Machine-learning estimates, not calculations

[ML-r²SCAN+rVV10] PtSn2(110) on AlB2-type YSi2(10-11): work of separation = 1.35 J/m²
[ML-r²SCAN+rVV10] Pd(111) on top of Al-terminated Ti2AlN(0001) (211 MAX type) (remark: this method has passed no lab check, and failed one on pairs that react): work of separation = 4.63 J/m²
[ML-r²SCAN+rVV10] CsAgO(110) on Sr3Sn2O7(100): work of separation = 0.44 J/m²
[ML-r²SCAN+rVV10] PtSn(10-11) on TaNi2(112): work of separation = 3.79 J/m²